Surrogate-model predictions

surrogate hybrid DFT (HSE06) run on 4H-SiC (P63mc), Pd on C's site next to a vacancy of C finished: complex binding energy for Fermi energy at mid-gap (positive means attraction) = 2.58 eV
surrogate hybrid DFT (HSE06) run on zinc-blende GaAs (F-43m), Hf on Ga's site next to interstitial F finished: complex binding energy for (Hf_Ga–F_i)⁰ from Hf_Ga⁺¹ + F_i⁻¹ (positive means attraction) = 0.68 eV
ML-predicted hybrid DFT (HSE06) run on monoclinic HfO2 (P2_1/c, #14), C–Ba complex (C_i–Ba_Hf) (remark: shallow levels aren't counted) finished: (+2/0) defect level above the top of the valence band = 3.33 eV
ML-estimated DFT (r2SCAN) run on Si (Fd-3m), Cd migration by the interstitial mechanism, diamond-cubic, charge +2 finished: migration barrier = 0.56 eV
ML-predicted hybrid DFT (HSE06) run on corundum Al2O3, diffusion of the Si_O-V_O complex, q = 0 finished: migration barrier = 3.6 eV
ML-hybrid DFT (HSE06) run on monoclinic ZrO2 (P21/c), Al on Zr's site next to interstitial Na (remark: shallow levels aren't counted) finished: (+1/0) defect level above the top of the valence band = 0.7 eV
ML-estimated hybrid DFT (HSE06) run on low quartz (SiO2), K–vacancy complex (K_i–V_Si) (remark: shallow levels aren't counted) finished: (+1/0) defect level above the top of the valence band = 2.05 eV
ML-estimated hybrid DFT (HSE06) run on GaN, N–Ag complex (N_i–Ag_Ga) (remark: shallow levels aren't counted) finished: (+2/+1) defect level below the bottom of the conduction band = 2.84 eV